Ti$_{2}$PtC [Cmcm] by ML-r2SCAN -> ρλ along the most favorable axis 10 ×10⁻¹⁶ Ω m²
CaZr$_{2}$Ni$_{9}$ [P4/mmm] by ML-r2SCAN -> ρλ along the most favorable axis 19 ×10⁻¹⁶ Ω m²
La$_{3}$IrAl$_{3}$Sr$_{2}$ [P-62m] by ML-r2SCAN -> ρλ along the most favorable axis 23 ×10⁻¹⁶ Ω m²
TbCoSi$_{3}$ [P-4c2] by ML-r2SCAN -> ρλ along the most favorable axis 17 ×10⁻¹⁶ Ω m²
Ni$_{3}$ZrMn$_{2}$ [P4/mmm] by ML-r2SCAN -> ρλ along the most favorable axis 11 ×10⁻¹⁶ Ω m²
Sc$_{4}$NiCo$_{2}$Cu [P-3m1] by ML-r2SCAN -> ρλ along the most favorable axis 14 ×10⁻¹⁶ Ω m²
YZrCr$_{2}$B$_{8}$ [Pmc2$_{1}$] by ML-r2SCAN -> ρλ along the most favorable axis 75 ×10⁻¹⁶ Ω m²
Ti$_{3}$Ni$_{2}$RhGa$_{3}$ [P-62m] by ML-r2SCAN -> ρλ along the most favorable axis 14 ×10⁻¹⁶ Ω m²